# Learned estimates of DFT results for real and hypothetical materials

* In0.75Ga0.25As0.4375P0.5625/In0.4375Al0.25Ga0.3125As0.4375Sb0.5625 on GaAs0.375Sb0.625(001): ML-HSE06 + spin-orbit coupling (remark: this method failed a lab check) CBO (In0.4375Al0.25Ga0.3125As0.4375Sb0.5625 − In0.75Ga0.25As0.4375P0.5625) 0.42 eV
* Ac9La3Ge4N16F4 (No. 4): ML-DFT-r2SCAN ε_∞ (r2SCAN) 6.09
* (10-10)-oriented Cs4LaDy2BiSeS7 surface (No. 156): ML-DFT-r2SCAN E_surf 0.41 J/m2
* ScSiTe3 (No. 148): ML-r²SCAN, quasi-harmonic to first order mean linear thermal expansion coefficient at 300 K from r2SCAN 11.8 ppm/°C
* (001)-oriented LiAlO2 surface (No. 57): ML-DFT-r2SCAN ionization potential (IP) 6.14 eV
* non-crystalline W0.33Sb0.31Te0.28Sn0.08: ML-r²SCAN with HSE06's shift (remark: a learned potential made the glass; this method failed a lab check) estimated Tauc-plot optical bandgap 1.21 eV
* CuAsS2 (No. 62): ML-r²SCAN+rVV10 average electron effective mass 0.55 mₑ
* tetragonal Mn3Ga (001) deposited on tetragonal TlAlF4 (001): ML-r²SCAN+rVV10 (remark: this method failed a lab check) interface separation energy 0.39 J/m2
* HoPdPb (F-43m), (511) surface: ML-DFT-r2SCAN E_surf 1.11 J/m2
* orthorhombic SiS2 (110) on a cubic RuTe2 (100) substrate: ML-r²SCAN+rVV10 with HSE06 band edges VBO (SiS2 − RuTe2) -1.50 eV
* Cs3GeAsSe5 (No. 14): ML-r²SCAN+rVV10 estimated band gap 2.07 eV
* La2PtRu3Sn4 (No. 115): ML-DFT-r2SCAN plasma frequency 3.12 eV
* cubic Ar (100) deposited on cubic CsBr (110), lattice match 2: ML-r²SCAN+rVV10 (remark: this method failed a lab check) interface separation energy 0.12 J/m2
* AuCu3/InP (100) contact: ML-r²SCAN with HSE06 band edges (remark: this method failed a lab check) n-SBH 0.41 eV
* ErPt3/GaAs (110) contact: ML-DFT-r2SCAN interfacial energy 0.42 J/m2
* (10-1)-oriented Pb2B2S6 surface (No. 14): ML-DFT-r2SCAN E_surf 0.16 J/m2